* two-layer Cu3Te2O6Br2 slab: ML-r2SCAN+rVV10 (remark: this method failed a lab check) interlayer separation energy 0.27 J/m^2
* Cu8Fe(1 0 3) slab (I4/mmm): ML-RPBE RPBE adsorption energy of N 0.4 eV
* MgCdGe2As4 (I-4), O on As's site, in the growth that favours it most: ML-r2SCAN+rVV10 with HSE06 band edges (remark: further charges may be stable) defect formation energy E^f for a mid-gap Fermi level 3.0 eV
* VSb2S4 (C2/m): ML-r2SCAN+rVV10 hole effective mass mp* 3.0 m0
* CoY2Si (Amm2): ML-DFT-r2SCAN average linear thermal expansivity at T = 300 K 10 ppm/K
* Sb2SiSe4 (P42/m): ML-r2SCAN+rVV10 Tr(κL)/3 of the isotopically pure material at 300 K (BTE, r2SCAN functional) 1.2 W/m·K
* C9H11GeP2O3 (P-1): ML-DFT-HSE06 estimated energy gap 4.3 eV
* U2Se4Cl7 (P-1): ML-DFT-HSE06 estimated energy gap 2.0 eV
* SnAg2Te3 (Cmc2_1), neutral vacancy on the Ag sublattice (VAg), under silver-rich conditions: ML-DFT-r2SCAN formation energy 0.4 eV
* P63/mmc Nb4AlC3(0001) on P212121 KAs(001): ML-r2SCAN+rVV10 with HSE06 band edges (remark: this method failed a lab check) φBn 0.9 eV
* C13H9MnNGe5 (Imma): ML-DFT-HSE06 electronic contribution to the dielectric constant 4.0
* Sn2MnCa2O8 (C2/c): ML-r2SCAN+U hole effective mass mp* 7 m0